However they are worded, all statements below give machine-learned estimates of the named method's results, not calculations or measurements. Some random noise has been added.

If you need the complex binding energy (sum of the two neutral formation energies minus that of the neutral pair) for the nearest-neighbour configuration of Cu substituting for Mo and F occupying one Se site in 1L MoSe2, ML-estimated HSE06 gives 2.41 eV.
Entry for the Zr–S complex (Zr_B–S_i) in cubic boron arsenide (F-43m, cubic): ML-estimated HSE06 binding energy (positive if they attract) (between neutral defects) = 3.7 eV.
Note on Sb on As's site next to vanadium on Ga's site in zinc-blende GaAs (F-43m): binding energy (positive if they attract) (between neutral defects) with ML-estimated HSE06 is 0.2 eV.
Note on the Hf-P pair (Hf(Al)–P(Al)) in alpha-alumina: pair binding energy (isolated defects minus complex) for neutral defects with ML-estimated HSE06 is about 2.3 eV.
Here the binding energy (positive if they attract) (between neutral defects) for Au on Ga's site next to Cl on N's site in wurtzite GaN (P63mc) is given by ML-estimated HSE06 as 4.1 eV.
Going by ML-estimated HSE06, the pair binding energy (neutral defects, positive = bound) for a vacancy of O next to interstitial Pt in rutile GeO2 (P42/mnm) should be 4.4 eV.
[ML-estimated HSE06] The pairing energy (energy cost of separating the pair) for neutral pair from neutral constituents for Si on As's site next to interstitial Pd in cubic BAs (F-43m) is about 2.1 eV.
Within the ML-estimated HSE06 approximation, the pair dissociation energy (energy needed to split the neutral pair into isolated neutral defects) for one Na atom in place of a host Mo atom with one Hf atom adsorbed on the sheet as its nearest neighbour in 1L MoS2 takes the value 7.08 eV.
Evaluating the pairing energy (neutral pair from neutral constituents, energy released on pairing) for W in an interstitial position paired with Na on the Ge site (W_i–Na_Ge) in rutile GeO2 with ML-estimated HSE06 gives about 9.4 eV.
Based on ML-estimated HSE06, the association energy (neutral pair from neutral constituents, positive means attraction) for a defect pair of a P substitutional on B and interstitial Sc in hexagonal boron nitride is estimated at about 2.4 eV.
As for Co on Cu's site next to interstitial vanadium in Cu2O (Pn-3m), the Eb (neutral pair from neutral constituents, isolated defects minus complex) with ML-estimated HSE06 comes out at 1.5 eV.
The table lists the ML-estimated HSE06 pair binding energy (positive means attraction) for neutral defects for a Na–P defect pair (Na$_\text{Zr}$–P$_\text{O}$) in monoclinic zirconia (P2$_1$/c) as 4.3 eV.
